# Values estimated by a neural network for real and hypothetical materials (not calculations)

ML-HSE06 run on AgCsS3U (Cmcm, no. 63), (100) facet, from the bulk band edges finished: ionization potential (IP) = 4.88 eV
ML-HSE06 run on SrCa2(PO4)2 (R-3m), (10-11) surface, from the bulk band edges finished: ionization potential (IP) = 6.00 eV
ML-HSE06 run on Sr2GeO4 (strontium orthogermanate) (Pnma, no. 62), (011) facet, from the bulk band edges finished: ionization potential (IP) = 5.55 eV
ML-HSE06 run on InKTe4Zn2 (I-42m, no. 121), (001) facet, from the bulk band edges finished: ionization potential (IP) = 4.43 eV
ML-HSE06 run on Ag3Pr3Sb4 (I-43d, no. 220), (211) facet, from the bulk band edges (remark: 4f levels left out) finished: ionization potential (IP) = 4.48 eV
ML-r2SCAN run on Mo2O8PbSr (I-4, no. 82), (102) facet, from the bulk band edges finished: ionization potential (IP) = 6.89 eV
ML-HSE06 run on Rb3VSe4 (Pnma), (010) surface, from the bulk band edges finished: ionization potential (IP) = 4.40 eV
ML-r²SCAN+U run on NiO2Zn (R-3m, no. 166), (11-20) facet, from the bulk band edges finished: ionization potential (IP) = 5.55 eV
ML-HSE06 run on Cu2LiNbS4 (P31, no. 144), (10-11) facet, from the bulk band edges finished: ionization potential (IP) = 5.95 eV
ML-HSE06 run on LiBeGaAs2 (P-4m2), (210) surface, from the bulk band edges finished: ionization potential (IP) = 4.53 eV
ML-r²SCAN+rVV10 run on Ba3In3P5 (R-3c, no. 167), (10-11) facet, from the bulk band edges finished: ionization potential (IP) = 3.87 eV
ML-r²SCAN+rVV10 run on Br5Mg2Tl (I4/mcm, no. 140), (103) facet, from the bulk band edges finished: ionization potential (IP) = 6.91 eV
ML-HSE06 run on AgCl4MnRb (P21/m, no. 11), (10-2) facet, from the bulk band edges finished: ionization potential (IP) = 6.83 eV
ML-HSE06 run on CsNbO6Te (Ima2, no. 46), (100) facet, from the bulk band edges finished: ionization potential (IP) = 7.86 eV
ML-r²SCAN+U run on Ga11O12 (P-1, no. 2), (102) facet, from the bulk band edges finished: ionization potential (IP) = 5.82 eV
ML-r²SCAN+rVV10 run on ClI2La (P21/m, no. 11), (10-1) facet, from the bulk band edges finished: ionization potential (IP) = 6.69 eV
ML-r²SCAN+rVV10 run on C10H5BrF6O3S (P-1, no. 2), (001) facet, from the bulk band edges finished: ionization potential (IP) = 6.17 eV
ML-HSE06 run on Ga2SeSi (I-42d, no. 122), (101) facet, from the bulk band edges finished: ionization potential (IP) = 5.14 eV
ML-r²SCAN+rVV10 run on Ba2InTe5Y (Cmc21, no. 36), (100) facet, from the bulk band edges finished: ionization potential (IP) = 4.79 eV
ML-HSE06 run on S5Ta2 (C2/c, no. 15), (11-1) facet, from the bulk band edges finished: ionization potential (IP) = 6.41 eV
ML-r2SCAN run on NaO3Rb2Tl (P21/c, no. 14), (100) facet, from the bulk band edges finished: ionization potential (IP) = 3.41 eV
ML-r2SCAN run on CeMg2O6P (Cmcm, no. 63), (010) facet, from the bulk band edges finished: ionization potential (IP) = 4.37 eV
ML-HSE06 run on Fe4O3(AsO4)2 (P-1), (1-11) surface, from the bulk band edges finished: ionization potential (IP) = 8.43 eV
ML-r2SCAN run on O26Si4Sr3Ta6 (P-62m, no. 189), (10-10) facet, from the bulk band edges finished: ionization potential (IP) = 8.07 eV
ML-HSE06 run on CdGe2S5 (C2/c, no. 15), (110) facet, from the bulk band edges finished: ionization potential (IP) = 6.91 eV
ML-r²SCAN+U run on FeNaO7Ta2 (P-1, no. 2), (100) facet, from the bulk band edges finished: ionization potential (IP) = 7.01 eV
ML-HSE06 run on AlBeInS4 (I-4, no. 82), (301) facet, from the bulk band edges finished: ionization potential (IP) = 7.44 eV
ML-HSE06 run on PtSr2Te (Fm-3m, no. 225), (111) facet, from the bulk band edges finished: ionization potential (IP) = 4.13 eV
ML-HSE06 run on Cl6Cs2NaSb (Fm-3m, no. 225), (110) facet, from the bulk band edges finished: ionization potential (IP) = 6.61 eV
ML-r2SCAN run on GeMgO5Si (C2/c, no. 15), (001) facet, from the bulk band edges finished: ionization potential (IP) = 8.07 eV
ML-HSE06 run on MgNiSiO4 (Pnma), (101) surface, from the bulk band edges finished: ionization potential (IP) = 6.45 eV
ML-HSE06 run on FeInO3 (R-3, no. 148), (0001) facet, from the bulk band edges finished: ionization potential (IP) = 6.52 eV